Estimates from a network trained on simulations for possibly hypothetical materials (not simulated directly):

With ML-r²SCAN, we obtain for the Al2Be (111) surface in I4/mcm, tetragonal a work function Φ of 4.20 eV.
Calculations on the YPtGa2 (100) surface in P2, monoclinic with ML-r²SCAN yield a work function Φ of 3.94 eV.